ML-r²SCAN gives an isolated Cu solute atom in cerium (Ce) (P6₃/mmc, #194) a heat of solution from its element of 0.4 eV. ML-r²SCAN gives Ca₃Ge₆O₂₃S₈Zn₁₆ (Cmcm, #63) a mean lattice thermal conductivity with one isotope of each element at 300 K by the Boltzmann equation in r2SCAN of 3 W/(m K).